formula	symmetry	theory	magnetisation [T]
CrBiAg2F8	Cmmm, #65	ML-r2SCAN+U	0.183